Learned estimates of DFT results for known or invented materials (not first-principles results):

ML-HSE06+SOC gives the Ga0.75Al0.25N–In0.25Al0.625Ga0.125N heterointerface, coherently strained to (0001)-oriented GaN (remark: this method failed a lab check) a conduction band lineup (In0.25Al0.625Ga0.125N measured from Al0.25Ga0.75N) of -0.3 eV.